Surrogate-model predictions

crystal & theory & remark & W$_{sep}$ [J/m2] \\
\hline
perovskite LaLuO$_3$ (100) on top of cubic RbF (100) & ML-estimated r2SCAN+rVV10 & - & 0.65 \\
trigonal Co$_2$AlSi$_2$ (0001) on top of orthorhombic YSi (010) & ML-estimated r2SCAN+rVV10 & - & 2.25 \\
hexagonal TaB$_2$ (10$\bar{1}$2) on top of cubic CoSi (100) & ML-estimated r2SCAN+rVV10 & - & 3.71 \\
wurtz-stannite Cu$_2$CdSiS$_4$ (010) on top of orthorhombic AgCu$_2$PS$_4$ (010) & ML-estimated r2SCAN+rVV10 & - & 0.76 \\
hexagonal Ti (10$\bar{1}$0) on top of hexagonal MoSe$_2$ (0001) & ML-estimated r2SCAN+rVV10 & this method failed a lab check: work of separation & 1.77 \\
cubic LaPt$_2$ (110) on top of mullite-type Bi$_2$Al$_4$O$_9$ (100) & ML-estimated r2SCAN+rVV10 & this method failed a lab check: work of separation & 1.74 \\
chalcopyrite MgGeP$_2$ (100) on top of cubic LiI (110) & ML-estimated r2SCAN+rVV10 & - & 0.45 \\
orthorhombic Ba$_2$ZnAs$_2$ (110) on top of rhombohedral KLaTe$_2$ (0001) & ML-estimated r2SCAN+rVV10 & - & 0.63 \\
half-Heusler TaRuSb (100) on top of cubic MgSe$_2$ (110) & ML-estimated r2SCAN+rVV10 & - & 2.15 \\
β-MoTe$_2$ (001) on top of rock-salt PaN (111) & ML-estimated r2SCAN+rVV10 & - & 2.21 \\
hexagonal YGa$_2$ (10$\bar{1}$1) on top of hexagonal Pm (0001) & ML-estimated r2SCAN+rVV10 & - & 2.26 \\
trigonal Ti$_3$O (0001) on top of orthorhombic CoB (001) & ML-estimated r2SCAN+rVV10 & - & 6.46 \\
Pm-3m MgPd(110) on R-3m MoB2(10-14) & ML-estimated r2SCAN+rVV10 & - & 2.61 \\
tetragonal MoO$_2$ (100) on top of hexagonal NiAs (10$\bar{1}$0) & ML-estimated r2SCAN+rVV10 & - & 0.93 \\
cubic MgSe (100) on top of cubic CaO (100) & ML-estimated r2SCAN+rVV10 & - & 0.56 \\
hexagonal BaAgP (11$\bar{2}$0) on top of cubic InAs (111)A & ML-estimated r2SCAN+rVV10 & - & 1.01 \\
rock-salt InTe (100) on top of cubic MgAu (110) & ML-estimated r2SCAN+rVV10 & - & 1.07 \\
monoclinic TaSe$_3$ (001) on top of B2 HoRh (100) & ML-estimated r2SCAN+rVV10 & - & 2.57 \\
I4/mcm Nb5Si3(110) on Pm-3m VTc(110) & ML-estimated r2SCAN+rVV10 & - & 4.98 \\
Pm-3m YbIn(110) on I4/mmm Sr2TiO4(001) & ML-estimated r2SCAN+rVV10 & this method failed a lab check: work of separation & 0.84 \\
Fm-3m MnS(100) on P4/nmm CaHCl(001) & ML-estimated r2SCAN+rVV10 & - & 0.62 \\
Rh (111)/Si-terminated Ti$_3$SiC$_2$ (0001) interface & ML-estimated r2SCAN+rVV10 & this method has passed no lab check, and failed one on pairs that react & 5.24 \\
thortveitite-type In$_2$Si$_2$O$_7$ (010) on top of rhombohedral RbNdO$_2$ (0001) & ML-estimated r2SCAN+rVV10 & - & 0.86 \\
Pm-3m Ti3AlN(110) on P63/m Ti3Se4(10-10) & ML-estimated r2SCAN+rVV10 & - & 2.69 \\